# Values estimated by a neural network for known or invented materials (not calculations)

When Ho2S3 in P21/m (temperature: 300) is calculated with ML-r2SCAN, the κL (avg., isotopically pure, 300 K, r2SCAN-BTE) is 3.1 W/m-K. We ran ML-r2SCAN on NiIn2O4 in Imma, No. 74 and found that its κL (avg., isotopically pure, 300 K, r2SCAN-BTE) is 20 W/m-K. We ran ML-r2SCAN on ZrTi2Cu3F18 in P-1, No. 2 (temperature: 300 K) and found that its phonon thermal conductivity of the isotopically pure crystal is 1.5 W/m-K. We ran ML-r²SCAN+rVV10 on Cs2La3Ho2ScSe10 in C2, No. 5 (temperature: 300) and found that its κL (avg., isotopically pure, 300 K, r2SCAN-BTE) is 1.1 W/m-K. We ran ML-r2SCAN on Ca4Sb2O9 in P-3c1 (at 300 K) and found that its phonon thermal conductivity of the isotopically pure crystal is 6 W/m-K. When BiAuSe2 in C2/m, No. 12 (temperature: 300 K) is calculated with ML-r²SCAN+rVV10, the phonon thermal conductivity of the isotopically pure crystal is 1.6 W/m-K. We ran ML-r²SCAN+rVV10 on Na5AlSe4 in P31m, No. 157 and found that its κL (avg., isotopically pure, 300 K, r2SCAN-BTE) is 0.9 W/m-K. We ran ML-r2SCAN on Zr3GeTe8 in C222 and found that its κL (avg., isotopically pure, 300 K, r2SCAN-BTE) is 3.0 W/m-K.